Machine-learning estimates

* LaEr₂Ga₂Cu₂Ni₂ (P4/m, tetragonal): ML-r²SCAN bulk modulus 91 GPa